Machine-learning estimates, not calculations

Compound & Method & Remark & Work of separation [J/m²] \\
\hline
YIr2(111)/InTe(100) stack & ML-predicted r2SCAN+rVV10 & - & 2.5 \\
TaC(100)/GeS(100) stack & ML-predicted r2SCAN+rVV10 & this method failed a lab check: work of separation & 0.8 \\